Estimated by a model fitted to DFT

Crystal & Theory & Remark & Work of separation [J/m²] \\
\hline
L12 ThRh3(111)/tetragonal Nb5Si3(101) & ML-predicted r2SCAN+rVV10 & - & 4.1 \\
hexagonal AuSn(10-11)/fcc Cu(100) & ML-predicted r2SCAN+rVV10 & - & 2.3 \\
α-SrTa2O6(100)/PbFCl-type CaHBr(001) & ML-predicted r2SCAN+rVV10 & - & 0.3 \\
cubic FeCo(110)/tetragonal Ta2B(211) & ML-predicted r2SCAN+rVV10 & - & 5.2 \\
1T'-MoTe2(001)/rhombohedral Ti5Al2C3(0001) & ML-predicted r2SCAN+rVV10 & - & 2.3 \\
hexagonal LaCu2(10-11)/rock-salt LiI(100) & ML-predicted r2SCAN+rVV10 & this method failed a lab check: work of separation & 0.6 \\
B2 HoMg(100)/rock-salt NiO(100) & ML-predicted r2SCAN+rVV10 & this method failed a lab check: work of separation & 2 \\
L21 Co2FeAl(111)/cubic Ba3SnO(111) & ML-predicted r2SCAN+rVV10 & - & 2.5 \\